ML estimates for materials that may not exist

At the ML-r2SCAN+rVV10 level, paired Cd-on-Zn and Zn-on-Cd antisites in ordered Zn$_{0.2}$Cd$_{0.8}$S in I-4m2, #119 (charge: 0) shows a defect formation energy E$_{form}$ of a closely spaced antisite pair of -0.1 eV.

At the ML-r2SCAN level, Hf and Zr on each other's sites in Ba4Hf3ZrO12 in P-1 (charge: 0) shows a defect formation energy E$_{form}$ of a closely spaced antisite pair of 0.1 eV.

At the ML-r2SCAN level, paired Ca-on-Ag and Ag-on-Ca antisites in Ca$_{2}$Ag$_{4}$Al$_{5}$ in Immm, #71 (charge: 0) shows a defect formation energy E$_{form}$ of a closely spaced antisite pair of 1.7 eV.

According to ML-r2SCAN, In and Gd on each other's sites in GdIn3 in Pm-3m (charge: 0) has a defect formation energy E$_{form}$ of a closely spaced antisite pair of 2.1 eV.

At the ML-r2SCAN level, paired Au-on-Ru and Ru-on-Au antisites in La$_{3}$AuRu$_{2}$ in P4/mmm, #123 (charge: 0) shows a defect formation energy E$_{form}$ of a closely spaced antisite pair of 0.1 eV.

At the ML-r2SCAN level, paired Si-on-Ru and Ru-on-Si antisites in diruthenium trisilicide in P-4c2, #116 (charge: 0) shows a defect formation energy E$_{form}$ of a closely spaced antisite pair of 4.5 eV.

At the ML-r2SCAN level, Co and Sb on each other's sites in CoNi6Ag2Sb17 in P2/m (charge: 0) shows a defect formation energy E$_{form}$ of a closely spaced antisite pair of 2.8 eV.

According to ML-r2SCAN, paired Pd-on-Sb and Sb-on-Pd antisites in BaPd$_{2}$Sb$_{2}$ in I4/mmm, #139 (charge: 0) has a defect formation energy E$_{form}$ of a closely spaced antisite pair of 1.8 eV.

According to ML-r2SCAN, Si and Ba on each other's sites in Ba2SiO4 in P21/m (charge: 0) has a defect formation energy E$_{form}$ of a closely spaced antisite pair of 7.2 eV.

At the ML-r2SCAN level, Hf and P on each other's sites in Sc2(HfP2)3 in I4mm (charge: 0) shows a defect formation energy E$_{form}$ of a closely spaced antisite pair of 3.9 eV.

At the ML-r2SCAN+U level, paired Sr-on-Mn and Mn-on-Sr antisites in Sr$_{3}$Mn$_{2}$O$_{8}$ in R-3m, #166 (charge: 0) shows a defect formation energy E$_{form}$ of a closely spaced antisite pair of 6.5 eV.

According to ML-r2SCAN, paired Au-on-Ag and Ag-on-Au antisites in MgAg$_{14}$Au in Amm2, #38 (charge: 0) has a defect formation energy E$_{form}$ of a closely spaced antisite pair of -0.1 eV.

At the ML-r2SCAN+rVV10 level, paired Li-on-S and S-on-Li antisites in LiZnBS$_{3}$ in Cc, #9 (charge: 0) shows a defect formation energy E$_{form}$ of a closely spaced antisite pair of 4.4 eV.

According to ML-r2SCAN, paired Ni-on-Zr and Zr-on-Ni antisites in Zr$_{6}$TaTi$_{2}$Al$_{3}$Ni$_{2}$ in P3m1, #156 (charge: 0) has a defect formation energy E$_{form}$ of a closely spaced antisite pair of 1.6 eV.

At the ML-r2SCAN level, paired Al-on-Y and Y-on-Al antisites in YIrAl in Pnma, #62 (charge: 0) shows a defect formation energy E$_{form}$ of a closely spaced antisite pair of 2.0 eV.

According to ML-r2SCAN, paired Se-on-Zn and Zn-on-Se antisites in zinc(II) selenide in R3m, #160 (charge: 0) has a defect formation energy E$_{form}$ of a closely spaced antisite pair of 6.1 eV.